{"compound": "AlV on amorphous ZrO2", "method": "ML-DFT-r2SCAN", "remark": "a learned potential made the glass; this method failed a lab check", "WF_eff [eV]": 3.73}
{"compound": "MoRh on amorphous Al2O3", "method": "ML-DFT-r2SCAN", "remark": "a learned potential made the glass; this method failed a lab check", "WF_eff [eV]": 4.40}
{"compound": "largely disordered AlCu on amorphous Al2O3", "method": "ML-DFT-r2SCAN", "remark": "a learned potential made the glass; this method failed a lab check", "WF_eff [eV]": 3.81}
{"compound": "crystalline NbPt on amorphous ZrO2", "method": "ML-DFT-r2SCAN", "remark": "a learned potential made the glass; this method failed a lab check", "WF_eff [eV]": 4.08}
{"compound": "Ba3Ni on amorphous SiO2", "method": "ML-DFT-r2SCAN", "remark": "a learned potential made the glass; this method failed a lab check", "WF_eff [eV]": 2.79}
{"compound": "LuSn on amorphous HfSiO4", "method": "ML-DFT-r2SCAN", "remark": "a learned potential made the glass; this method failed a lab check", "WF_eff [eV]": 3.74}
{"compound": "crystalline IrPtN2 on amorphous Al2O3", "method": "ML-DFT-r2SCAN", "remark": "a learned potential made the glass; this method failed a lab check", "WF_eff [eV]": 5.04}
{"compound": "crystalline CrNi on amorphous ZrO2, interfacial oxygen 4.5 nm⁻²", "method": "ML-DFT-r2SCAN", "remark": "a learned potential made the glass; this method failed a lab check", "WF_eff [eV]": 4.54}
{"compound": "largely disordered CrPt on amorphous ZrO2", "method": "ML-DFT-r2SCAN", "remark": "a learned potential made the glass; this method failed a lab check", "WF_eff [eV]": 4.37}
{"compound": "crystalline Mo3Ti on amorphous HfO2", "method": "ML-DFT-r2SCAN", "remark": "a learned potential made the glass; this method failed a lab check", "WF_eff [eV]": 3.90}
{"compound": "crystalline Zr3WC4 on amorphous Al2O3", "method": "ML-DFT-r2SCAN", "remark": "a learned potential made the glass; this method failed a lab check", "WF_eff [eV]": 3.83}
{"compound": "CoIn on amorphous HfO2", "method": "ML-DFT-r2SCAN", "remark": "a learned potential made the glass; this method failed a lab check", "WF_eff [eV]": 4.01}
{"compound": "crystalline Hf on amorphous HfSiO4", "method": "ML-DFT-r2SCAN", "remark": "a learned potential made the glass; this method failed a lab check", "WF_eff [eV]": 3.88}
{"compound": "largely disordered HfPb on amorphous HfO2, interfacial oxygen 7 nm⁻²", "method": "ML-DFT-r2SCAN", "remark": "a learned potential made the glass; this method failed a lab check", "WF_eff [eV]": 3.93}
{"compound": "Au3Mn on amorphous ZrO2", "method": "ML-DFT-r2SCAN", "remark": "a learned potential made the glass; this method failed a lab check", "WF_eff [eV]": 4.61}
{"compound": "Hf3Sr on amorphous Al2O3", "method": "ML-DFT-r2SCAN", "remark": "a learned potential made the glass; this method failed a lab check", "WF_eff [eV]": 3.24}
{"compound": "crystalline W3AlN4 on amorphous HfO2", "method": "ML-DFT-r2SCAN", "remark": "a learned potential made the glass; this method failed a lab check", "WF_eff [eV]": 4.20}
{"compound": "InNi on amorphous ZrO2", "method": "ML-DFT-r2SCAN", "remark": "a learned potential made the glass; this method failed a lab check", "WF_eff [eV]": 4.02}
{"compound": "Zn3Mo on amorphous ZrO2", "method": "ML-DFT-r2SCAN", "remark": "a learned potential made the glass; this method failed a lab check", "WF_eff [eV]": 3.91}
{"compound": "Al3Ti on amorphous SiO2", "method": "ML-DFT-r2SCAN", "remark": "a learned potential made the glass; this method failed a lab check", "WF_eff [eV]": 3.96}
{"compound": "AlTc on amorphous Al2O3, interfacial oxygen 4.5 nm⁻²", "method": "ML-DFT-r2SCAN", "remark": "a learned potential made the glass; this method failed a lab check", "WF_eff [eV]": 4.52}
{"compound": "GaZr on amorphous ZrO2, interfacial oxygen 7 nm⁻²", "method": "ML-DFT-r2SCAN", "remark": "a learned potential made the glass; this method failed a lab check", "WF_eff [eV]": 3.79}
{"compound": "MgPb on amorphous Al2O3, interfacial oxygen 4.5 nm⁻²", "method": "ML-DFT-r2SCAN", "remark": "a learned potential made the glass; this method failed a lab check", "WF_eff [eV]": 3.97}
{"compound": "PtRh on amorphous ZrO2, interfacial oxygen 4.5 nm⁻²", "method": "ML-DFT-r2SCAN", "remark": "a learned potential made the glass; this method failed a lab check", "WF_eff [eV]": 5.67}
{"compound": "BiNi on amorphous HfO2, interfacial oxygen 4.5 nm⁻²", "method": "ML-DFT-r2SCAN", "remark": "a learned potential made the glass; this method failed a lab check", "WF_eff [eV]": 4.98}
{"compound": "Re3Ti on amorphous SiO2", "method": "ML-DFT-r2SCAN", "remark": "a learned potential made the glass; this method failed a lab check", "WF_eff [eV]": 4.00}
{"compound": "crystalline Ru3Ti on amorphous Al2O3", "method": "ML-DFT-r2SCAN", "remark": "a learned potential made the glass; this method failed a lab check", "WF_eff [eV]": 4.49}
{"compound": "Y3Tl on amorphous HfO2, interfacial oxygen 7 nm⁻²", "method": "ML-DFT-r2SCAN", "remark": "a learned potential made the glass; this method failed a lab check", "WF_eff [eV]": 3.33}
{"compound": "Pb3Mo on amorphous HfO2", "method": "ML-DFT-r2SCAN", "remark": "a learned potential made the glass; this method failed a lab check", "WF_eff [eV]": 4.10}
{"compound": "Ta3Sr on amorphous SiO2", "method": "ML-DFT-r2SCAN", "remark": "a learned potential made the glass; this method failed a lab check", "WF_eff [eV]": 2.92}
{"compound": "GaRe on amorphous Al2O3", "method": "ML-DFT-r2SCAN", "remark": "a learned potential made the glass; this method failed a lab check", "WF_eff [eV]": 4.07}
{"compound": "BiSi3 on amorphous ZrO2", "method": "ML-DFT-r2SCAN", "remark": "a learned potential made the glass; this method failed a lab check", "WF_eff [eV]": 4.02}